These calculated values have been blurred a little, so none is exact

m-HfO2, Lu-for-Hf substitution adjacent to a Ti-for-Hf substitution
functional: approximate HSE
(2-/3-) triple acceptor level above the valence band: 5.58 eV

4H-SiC, Mg-for-Si substitution adjacent to a Si-on-C antisite defect
functional: approximate HSE
(-/2-) double acceptor level below the conduction band: 1.1 eV